Output of a DFT surrogate for materials that may not exist (not simulated directly):

O4SeZn (Pmn21) was studied in ML-DFT-r2SCAN, where its heat of formation equals -1.01 eV atom⁻¹.
a-Zr0.6Dy0.4O1.54N0.17 on top of single-layer MoS2 was studied in ML-r2SCAN with hybrid band edges (remark: a learned potential made the glass; this method failed a lab check; 4f levels left out), where its electron tunneling barrier equals 2.61 eV.
A (01-12) slab of Mo6S8Sb (R-3) was studied in ML-DFT-r2SCAN, where its DFT-r2SCAN adsorption energy of atomic hydrogen equals 0.00 eV.
YIr(CN)4 (I4/m) was studied in ML-optB86b-vdW, where its predicted band-gap energy equals 2.46 eV.
Within ML-r2SCAN with HSE06 band edges, AlGaAs2 (110) covered by Ta5B6 (remark: this method failed a lab check) is found to have a Schottky barrier to the conduction band of 0.73 eV.
Within an ML model of the study of adsorption in HSE06+D4 (starting from r2SCAN's structures), a (110) slab of Ru2SiZn (Fm-3m) is found to have a HSE06-D4 E_ad of S of -2.30 eV.
Within ML-DFT-r2SCAN, La4LiO8Rh (Cmmm) is found to have an electronic dielectric constant of 5.26.
Ga3Pt2RhSc3 (P-62m) was studied in ML-DFT-r2SCAN, where its rigidity modulus equals 42.5 GPa.
Y on Zn's site in Ca3Cu2Zn2As4 (P-3m1) was studied in ML-r2SCAN with HSE06 band edges (remark: further charges may be stable), where its (0/1-) charge transition level above the VBM equals 0.58 eV.
a Zn (10-10) contact to single-layer WSSe (S side down) was studied in ML-r2SCAN+rVV10, where its unrelaxed separation energy per unit area equals 0.42 J m-2.
GaSb (110) covered by LaPt2 was studied in ML-r2SCAN with HSE06 band edges (remark: this method failed a lab check), where its Schottky barrier to the conduction band equals 0.31 eV.
Bi0.65Nb0.35O1.85 glass was studied in ML-r2SCAN+rVV10 (remark: a learned potential made the glass), where its elastic modulus equals 54 GPa.
Within ML-DFT-HSE06, Se on As's site in CdIn2GeAs4 (I-42m) (remark: further charges may be stable) is found to have a (1+/0) charge transition level above the VBM of 0.48 eV.
Fe on La's site in SrLaAgTe3 (P21/m) (in the growth that favours it most) was studied in ML-r2SCAN+rVV10 with HSE06 band edges (remark: further charges may be stable), where its ΔH_f (E_F = E_VBM + E_g/2) equals 1.46 eV.
Within ML-r2SCAN+rVV10, As2Cs2GaK (Ibam) is found to have an effective mass of holes of 1.32 m_e.
AgPdY4 (P4/mmm) was studied in ML-DFT-r2SCAN, where its rigidity modulus equals 28.1 GPa.